Rough figures, taken from calculations and perturbed at random

approximate HSE06 gives the S-on-N substitution next to Ca substituting for Ga in wurtzite GaN a +1/0 ionization level above the VBM of 0.46 eV.

approximate HSE06 predicts that the nearest-neighbour pair of a single La atom replacing Zr and the H interstitial in zircon, ZrSiO4 has a thermodynamic charge transition level (+2/0) from the valence band of 0.05 eV.

approximate HSE06 gives the Ge_Ga-V_O complex in beta-Ga2O3 a pair binding energy (Ge_Ga(+1) + v_O(0) → Ge_Ga–v_O(+1)) of 0.48 eV.

approximate HSE06 predicts that a vacant Zr site in m-ZrO2 (remark: the host may rearrange around v_Zr(0); the host may rearrange around v_Zr(-1); v_Zr can rearrange into a lower defect) has a 0/-1 thermodynamic level (from VBM) of 2.11 eV.

approximate HSE06 gives a complex of beryllium replacing a silicon atom and substitutional oxygen on the carbon sublattice in 4H-SiC (P63mc) a binding energy (positive if they attract) (Fermi level at the conduction band's bottom) of 1.62 eV.

approximate r2SCAN predicts that interstitially diffusing Fe in charge state +1 in zinc-blende CdTe (unpaired electrons: 3) (remark: The search reached its limit of time before it had tried every likely hop, so a lower path is likelier than usual) has an activation energy for migration (in all three dimensions) of 0.14 eV.

approximate HSE06 predicts that Mg on Si's site next to Si on N's site in β-Si3N4 has a -1/-2 level below the conduction band minimum of 2.21 eV.

approximate HSE06 gives Pt at a Si site paired with an extra, interstitial Na atom in silicon a +1/0 level, VBM-referenced of 0.89 eV.

approximate HSE06 predicts that Mo vacancy in molybdenite (MoS2) (P63/mmc) has a 0/-1 level, VBM-referenced of 0.22 eV.

approximate HSE06 predicts that the first-neighbour pair formed by N occupying one O site and a single Li interstitial in monoclinic HfO2 (P21/c) has a +3/+2 thermodynamic level (from VBM) of 1.35 eV.

approximate HSE06 predicts that the nearest-neighbour configuration of the Mg-on-Si substitution and one Li atom in an interstitial position in α-quartz SiO2 has an energy released by the reaction Mg_Si(-2) + Li_i(+1) → Mg_Si–Li_i(-1) of 3.19 eV.

approximate HSE06 gives the Be_Ga substitutional defect as a nearest neighbour of the C_As substitutional defect in zinc-blende GaAs a binding energy evaluated at the conduction band's bottom of -0.19 eV.

approximate HSE06 predicts that Ga on Hf's site next to interstitial H in Hf0.5Zr0.5O2 in hafnia's polar orthorhombic form, with Hf and Zr in alternate (001) planes has a location of ε(0/-2) above the valence band edge of 4.92 eV.

approximate r2SCAN predicts that interstitially diffusing Ta carrying total charge +1 in SiGe (ordered zinc-blende, unpaired electrons: 2) has a rate-limiting migration barrier (in all three dimensions) of 2.15 eV.

approximate HSE06 gives the Al_C-H_i pair in diamond a -1/-2 thermodynamic level below the CBM of 0.66 eV.

approximate HSE06 predicts that Si in place of one Sc atom paired with a missing O atom in bixbyite Sc2O3 has a transition level above valence band (+1/-1) of 5.06 eV.

approximate r2SCAN gives In on Pt moving with a neighbouring V_Pt in Pt (Fm-3m) (fcc) a rate-limiting migration barrier (in all three dimensions) of 1.53 eV.

approximate HSE06 gives the In monovacancy and Zr occupying one In site side by side in bixbyite In2O3 (Ia-3) (remark: the host may rearrange around Zr_In–v_In(+1)) a ε(+1/-2) above the valence band maximum of 2.05 eV.

approximate HSE06 predicts that diffusing In interstitials in the +1 charge state in YOF (rhombohedral) has a migration barrier (within the (0 0 1) plane) of 1.76 eV.

approximate HSE06 predicts that a N_O substitution beside substitutional gallium on the magnesium sublattice in rock-salt MgO has a binding energy associated with Ga_Mg(+1) + N_O(-1) → Ga_Mg–N_O(0) of 0.75 eV.

approximate HSE06 gives the nearest-neighbour pair of substitutional F on the O site and a single H interstitial in alpha-Al2O3 a binding energy (positive if they attract) (between neutral defects) of 4.16 eV.

approximate HSE06 gives C on B's site next to Si on B's site in hexagonal BN a binding energy of the +1 complex of 0.01 eV.

approximate HSE06 gives Sn substituting for Zn beside an In atom occupying a Zn site in wurtzite ZnO a Fermi-level-dependent binding energy at the conduction band's bottom of 0.23 eV.

approximate HSE06 predicts that a complex of nitrogen at an oxygen site and a H_i interstitial in InGaZnO4 (P2/m) (an ordered alloy) has a binding energy (positive if they attract) (Fermi level at the conduction band's bottom) of 1.37 eV.